Estimated by a model fitted to DFT

Cu3Au(111) on Ti-terminated 211 MAX-structured Ti2SC(0001) by ML-r²SCAN+rVV10 (remark: this method has passed no lab check, and failed one on pairs that react) -> work of separation 3.88 J/m^2
strontium indate (100) with an iridium monosilicide (010) overlayer by ML-r²SCAN+rVV10 (remark: this method failed a lab check: work of separation) -> work of separation 2.43 J/m^2